Properties predicted by machine learning for materials that may not exist (not calculations).

formula & symmetry & system & theory & remark & result \\
\hline
Ga$_{53}$S$_{34}$Sn$_{13}$ glass & - & - & ML-r²SCAN+rVV10 & a learned potential made the glass & mass density ρ$_{m}$ 4.58 g/cm3 \\
Pd(111)/zircon-structured ScPO$_{4}$(100) interface & - & - & ML-r²SCAN+rVV10 with HSE06 band edges & - & electron barrier height 2.67 eV \\
Ba2ZnB6O12 & P-1 & (101) surface, from the bulk band edges & ML-r2SCAN & - & ionization potential (IP) 6.80 eV \\
dipotassium tungstate (K$_{2}$WO$_{4}$) & Fm$\bar{3}$m, No. 225 & - & ML-r2SCAN & - & isotopically pure average lattice thermal conductivity at 300 K (r2SCAN, BTE) 0.98 W/(m K) \\
V(110)/orthorhombic perovskite-structured CaZrO$_{3}$(001) interface & - & - & ML-r²SCAN+rVV10 with HSE06 band edges & - & electron barrier height 0.91 eV \\
Im-3m Cr(110) on Fm-3m K2Te(111) & - & - & ML-r²SCAN+rVV10 with HSE06 band edges & this method failed a lab check & electron barrier height 0.23 eV \\
Au$_{3}$In$_{2}$Bi$_{2}$ & C2/m, No. 12 & - & ML-r2SCAN & - & plasma frequency 5.51 eV \\
a-Al$_{2}$O$_{3}$ with a V$_{3}$Ir metal gate & - & - & ML-r2SCAN & a learned potential made the glass & unrelaxed work of separation 2.72 J m⁻² \\
Sc$_{2}$CoRu$_{2}$Si & Cmcm, No. 63 & (041) slab & ML-r2SCAN & - & γ$_{surf}$ 2.04 J m⁻² \\
LaCu5P3 & Cmcm & - & ML-PBEsol & - & bulk modulus K 129 GPa \\
Mg3BeSe4 & P-43m & Mg vacancy, in the growth that favours it most & ML-r²SCAN+rVV10 with HSE06 band edges & further charges may be stable & energy of defect formation with the Fermi level at the gap centre 1.32 eV \\
Cs2PaOBr5 & I4mm & (112) surface & ML-r2SCAN & - & γ$_{surf}$ 0.10 J m⁻² \\